Output of a DFT surrogate for materials that may not exist

We ran ML-r2SCAN+rVV10 on P-3m1 CaI2(0001) on Pm-3m CsCl(110) (remark: this method failed a lab check) and found that its work of separation W$_{sep}$ is 0.17 J m-2.
When Fm$\bar{3}$m YB$_{12}$ (111) deposited on I4$_1$/amd HfSiO$_4$ (100) is calculated with ML-r2SCAN+rVV10 (remark: this method failed a lab check), the work of separation W$_{sep}$ is 1.46 J m-2.
We ran ML-r2SCAN+rVV10 on P6$_3$mc BeO (10$\bar{1}$0) deposited on I4$_1$/amd YSi$_2$ (103) (remark: this method failed a lab check) and found that its work of separation W$_{sep}$ is 0.77 J m-2.
When Fm$\bar{3}$m CdF$_2$ (110) deposited on Cmc2$_1$ Al$_4$CO$_4$ (010), coincidence cell 2 is calculated with ML-r2SCAN+rVV10 (remark: this method failed a lab check), the work of separation W$_{sep}$ is 1.57 J m-2.